Surrogate-model predictions for known or invented materials.

ML-DFT-r2SCAN run on Cu3YSe3 (R-3, #148), calculated at 300 K finished: isotopically pure lattice thermal conductivity = 1.0 W/mK